Surrogate-model predictions

crystal  method  remark  work of separation [J m⁻²]
C2/m CuAl(11-2) on P-3m1 BaMg2P2(10-11)  ML-r2SCAN+rVV10  this method failed a lab check: work of separation  1.22
tetragonal WSi2(101) on a tetragonal BaTe3(100) substrate  ML-r2SCAN+rVV10  this method failed a lab check: work of separation  1.16